Surrogate-model predictions

Crystal  Space group  System  Method  Remark  Result
zinc telluride (ZnTe)  -  diffusion of the C_Te-v_Te complex, doubly negative  ML-estimated r2SCAN  -  migration barrier 2.19 eV
θ-Al₂O₃  -  interstitial C diffusion, net charge +4  ML-estimated r2SCAN  -  migration barrier 1.71 eV
indium phosphide (InP)  -  Sn_In-Li_In complex  surrogate HSE06  -  binding energy for neutral pair from neutral constituents (energy released on pairing) 1.6 eV
baddeleyite (ZrO₂)  -  La_Zr-Ba_Zr complex  surrogate HSE06  -  binding energy for Fermi level in the middle of the gap (energy released on pairing) -0.09 eV
2H-MoS₂  P6₃/mmc, No. 194  Si_Mo-Al_Mo complex  estimated HSE06  shallow levels aren't counted  (1-/2-) thermodynamic transition level above the valence band edge 0.46 eV
rutile SnO₂  -  Hf_Sn-C_O complex  estimated HSE06  -  binding energy for (C_O-Hf_Sn)¹⁻ formed from C_O¹⁻ + Hf_Sn⁰ (energy released on pairing) -0.43 eV
alpha-quartz GeO₂  P3₁21, No. 152  S_O-C_Ge complex  estimated HSE06  -  binding energy for neutral pair from neutral constituents (energy released on pairing) 0.92 eV
hafnon (HfSiO₄)  -  Si_Hf-As_O complex  ML-HSE06  -  binding energy for (As_O-Si_Hf)⁵⁺ formed from As_O⁵⁺ + Si_Hf⁰ (energy released on pairing) 3.12 eV